# Approximate values from a learned model for materials that may not exist (not first-principles results)

| Compound | Theory | Remark | Estimated Eg (with band tails) [eV] |
|---|---|---|---|
| amorphous Se95Sc5 oxynitride with 27% N | ML-HSE06 | a learned potential made the glass | 3.3 |